Output of a DFT surrogate (not calculations):

* InGaP2 (110) covered by europium: ML-r2SCAN with HSE06 band edges (remark: this method failed a lab check) Schottky barrier height for electrons 0.70 eV
* Pd(111) on B-ended NbB2(0001) (aluminium diboride structure): ML-r2SCAN+rVV10 (remark: this method failed a lab check) work of separation (WoS) 4.04 J/m²